ML-r²SCAN predicts that Sr₂AgMo₃Sn₄ intermetallic (P4̄m2, tetragonal) has a ΘD of 241 K. ML-r²SCAN+rVV10 predicts that AuSnBiTe3 (P21/m) has a ΘD of 140 K.